ML estimates

Task: estimate the ML-HSE06 + SOC result for the InₓGa₁₋ₓP (x = 0.25)–ZnSe₁₋ₓTeₓ (x = 0.0625) heterointerface grown on GaAs(001) (remark: this method failed a lab check).
Answer: valence band offset Ev(In₀.₂₅Ga₀.₇₅P) − Ev(ZnSe₀.₉₃₇₅Te₀.₀₆₂₅) 0.34 eV

Q: What does ML-HSE06 + SOC give for the Hg₀.₃₁₂₅Mg₀.₆₈₇₅S₀.₅Te₀.₅–In₀.₇₅Al₀.₁₂₅Ga₀.₁₂₅As₀.₈₇₅P₀.₁₂₅ heterointerface grown on GaSb(001) (remark: this method failed a lab check)?
A: The valence band offset Ev(Hg₀.₃₁₂₅Mg₀.₆₈₇₅S₀.₅Te₀.₅) − Ev(In₀.₇₅Al₀.₁₂₅Ga₀.₁₂₅As₀.₈₇₅P₀.₁₂₅) is -0.60 eV.

Task: estimate the ML-HSE06 + SOC result for the Cd₀.₆₈₇₅Mg₀.₃₁₂₅S₀.₇₅Se₀.₂₅–In₀.₃₁₂₅Ga₀.₆₈₇₅As₀.₅P₀.₅ heterointerface grown on InP(001) (remark: this method failed a lab check).
Answer: valence band offset Ev(Cd₀.₆₈₇₅Mg₀.₃₁₂₅S₀.₇₅Se₀.₂₅) − Ev(In₀.₃₁₂₅Ga₀.₆₈₇₅As₀.₅P₀.₅) -1.37 eV

Q: What does ML-HSE06 + SOC give for Si0.90625Ge0.09375/Hg0.1875Zn0.8125S0.375Se0.625 on Ge(110) (remark: this method failed a lab check)?
A: The valence band offset Ev(Si₀.₉₀₆₂₅Ge₀.₀₉₃₇₅) − Ev(Hg₀.₁₈₇₅Zn₀.₈₁₂₅S₀.₃₇₅Se₀.₆₂₅) is 0.89 eV.

Q: What does ML-HSE06 + SOC give for the AlₓGa₁₋ₓSb (x = 0.875)–CdS₁₋ₓSeₓ (x = 0.9375) heterointerface grown on GaAs(001) (remark: this method failed a lab check)?
A: The valence band offset Ev(Al₀.₈₇₅Ga₀.₁₂₅Sb) − Ev(CdS₀.₀₆₂₅Se₀.₉₃₇₅) is 1.46 eV.

Task: estimate the ML-HSE06 + SOC result for the Si₁₋ₓGeₓ (x = 0.375)–InₓAl₁₋ₓP (x = 0.3125) heterointerface grown on GaAs(110) (remark: this method failed a lab check).
Answer: valence band offset Ev(Si₀.₆₂₅Ge₀.₃₇₅) − Ev(In₀.₃₁₂₅Al₀.₆₈₇₅P) 0.95 eV

Task: estimate the ML-HSE06 + SOC result for the AlN–InₓAl₁₋ₓN (x = 0.375) heterointerface grown on GaN(101̄0) (remark: this method failed a lab check).
Answer: valence band offset Ev(AlN) − Ev(In₀.₃₇₅Al₀.₆₂₅N) -0.58 eV

Q: What does ML-HSE06 + SOC give for the AlₓGa₁₋ₓSb (x = 0.0625)–InₓAl₁₋ₓSb (x = 0.1875) heterointerface grown on GaSb(110) (remark: this method failed a lab check)?
A: The valence band offset Ev(Al₀.₀₆₂₅Ga₀.₉₃₇₅Sb) − Ev(In₀.₁₈₇₅Al₀.₈₁₂₅Sb) is 0.23 eV.

Q: What does ML-HSE06 + SOC give for the AlₓGa₁₋ₓSb (x = 0.9375)–InAs₁₋ₓPₓ (x = 0.6875) heterointerface grown on InAs(110) (remark: this method failed a lab check)?
A: The valence band offset Ev(Al₀.₉₃₇₅Ga₀.₀₆₂₅Sb) − Ev(InAs₀.₃₁₂₅P₀.₆₈₇₅) is 0.48 eV.

Q: What does ML-HSE06 + SOC give for the MgS₀.₇₅Se₀.₀₆₂₅Te₀.₁₈₇₅–Cd₀.₁₈₇₅Mg₀.₈₁₂₅S₀.₄₃₇₅Se₀.₅₆₂₅ heterointerface grown on InP(001) (remark: this method failed a lab check)?
A: The valence band offset Ev(MgS₀.₇₅Se₀.₀₆₂₅Te₀.₁₈₇₅) − Ev(Cd₀.₁₈₇₅Mg₀.₈₁₂₅S₀.₄₃₇₅Se₀.₅₆₂₅) is 0.42 eV.

Task: estimate the ML-HSE06 + SOC result for MgS0.8125Te0.1875/In0.8125Al0.1875As0.75Sb0.25 on GaSb(110) (remark: this method failed a lab check).
Answer: valence band offset Ev(MgS₀.₈₁₂₅Te₀.₁₈₇₅) − Ev(In₀.₈₁₂₅Al₀.₁₈₇₅As₀.₇₅Sb₀.₂₅) -1.43 eV

Task: estimate the ML-HSE06 + SOC result for the InₓAl₁₋ₓP (x = 0.6875)–In₀.₈₇₅Ga₀.₁₂₅As₀.₀₆₂₅P₀.₉₃₇₅ heterointerface grown on InP(001) (remark: this method failed a lab check).
Answer: valence band offset Ev(In₀.₆₈₇₅Al₀.₃₁₂₅P) − Ev(In₀.₈₇₅Ga₀.₁₂₅As₀.₀₆₂₅P₀.₉₃₇₅) -0.11 eV